A fitted model's guesses for possibly hypothetical materials (not simulated directly)

When the (112) surface of ErFe2Pt2B (space group Cmm2) is calculated with ML-r²SCAN, the E_ads(H) from r2SCAN is -0.81 eV.